Approximate values from a learned model for real and hypothetical materials

According to ML-r²SCAN, Rb₃Ce₂SnS₆ (space group No. 12) has a ρ(300 K) of 169 μΩ·cm.
At the ML-PBEsol + spin-orbit coupling level, YSn₂ (space group No. 63) shows a ρ(300 K) of 20.6 μΩ·cm.
At the ML-r²SCAN level, ZrMn₃CdFeAg (space group No. 194) shows a ρ(300 K) of 76 μΩ·cm.
According to ML-PBEsol, Sr3Ca3AgAu2 (space group Fmm2) has a ρ(300 K) of 36.5 μΩ·cm.
At the ML-r²SCAN level, Y3SiTe2 (space group Fddd) shows a ρ(300 K) of 27.8 μΩ·cm.
According to ML-PBEsol, TaInB (space group No. 194) has a ρ(300 K) of 17.0 μΩ·cm.
According to ML-PBEsol + spin-orbit coupling, YCo₃Si₂ (space group No. 191) has a ρ(300 K) of 11.5 μΩ·cm.
According to ML-r²SCAN, Pd5ZnSi (space group P21/m) has a ρ(300 K) of 10.8 μΩ·cm.
At the ML-r²SCAN level, NiInO₃ (space group No. 194) shows a ρ(300 K) of 39.1 μΩ·cm.
According to ML-r²SCAN, VCoNi2 (space group P4/mmm) has a ρ(300 K) of 15.2 μΩ·cm.
At the ML-r²SCAN level, TiNb₃O (space group No. 129) shows a ρ(300 K) of 37.5 μΩ·cm.
At the ML-r²SCAN level, Mo₂Tc₂C₃ (space group No. 187) shows a ρ(300 K) of 11.0 μΩ·cm.
According to ML-r²SCAN, YZn2Ag (space group P-62c) has a ρ(300 K) of 43.7 μΩ·cm.
According to ML-r²SCAN, SrCa₂Ni₂Hg (space group No. 123) has a ρ(300 K) of 19.1 μΩ·cm.
According to ML-r²SCAN, FeAg₃ (space group No. 194) has a ρ(300 K) of 10.7 μΩ·cm.
At the ML-r²SCAN level, Zr₄Mn₇CrP₇N (space group No. 1) shows a ρ(300 K) of 153 μΩ·cm.